| Crystal | Method | Remark | Estimated bandgap without tail states [eV] |
|---|---|---|---|
| amorphous As23Sb14Ge6Se39Te18 | ML-r²SCAN+D3 | a learned potential made the glass | 1.39 |